# Machine-learning estimates (not calculations)

We ran ML-r2SCAN meta-GGA on the (11-20) surface of Ti4InSiN2 (P-6m2) and found that its γ_surf is 1.88 J/m2.